Estimates for ideal, clean interfaces

At the ML-estimated r2SCAN+rVV10 level, the hexagonal TaB2(10-11)/tetragonal Ti2N(110) interface shows a work of separation per unit area of 3.72 J/m².
At the ML-estimated r2SCAN+rVV10 level, Pmmn CuTe(001) on I4/mcm Co2B(110) shows a work of separation per unit area of 1.9 J/m².
At the ML-estimated r2SCAN+rVV10 level, the tetragonal Ir3Si(001)/orthorhombic Ti6Ge5(010) interface shows a work of separation per unit area of 4.73 J/m².
According to ML-estimated r2SCAN+rVV10, the hexagonal Ru(10-11)/B35 CoSn(10-10) interface has a work of separation per unit area of 3.83 J/m².
According to ML-estimated r2SCAN+rVV10, a Re(0001)/Na2O(111) stack (remark: this method failed a lab check: a work of adhesion's change between two substrates) has an interface separation energy of 0.56 J/m².
At the ML-estimated r2SCAN+rVV10 level, the cubic RbAu(110)/cubic MgSe(100) interface shows a work of separation per unit area of 0.54 J/m².
According to ML-estimated r2SCAN+rVV10, the trigonal Pd3P2S8(0001)/trigonal La2O3(0001) interface has a work of separation per unit area of 0.37 J/m².
At the ML-estimated r2SCAN+rVV10 level, the rhombohedral ZnPtF6(01-12)/perovskite KTaO3(110) interface shows a work of separation per unit area of 1.52 J/m².
According to ML-estimated r2SCAN+rVV10, the tetragonal FePd(101)/hexagonal MoS2(0001) interface (remark: this method failed a lab check: work of separation) has a work of separation per unit area of 1.23 J/m².
At the ML-estimated r2SCAN+rVV10 level, the monoclinic Pt3Si(10-1)/tetragonal SrTiN2(001) interface (remark: this method failed a lab check: work of separation) shows a work of separation per unit area of 1.9 J/m².
According to ML-estimated r2SCAN+rVV10, the cubic PrH2(111)/CuAu-type NbIr(110) interface has a work of separation per unit area of 2.73 J/m².
At the ML-estimated r2SCAN+rVV10 level, the fcc Cu(100)/rhombohedral BaTiF6(11-20) interface (remark: this method failed a lab check: work of separation) shows a work of separation per unit area of 0.38 J/m².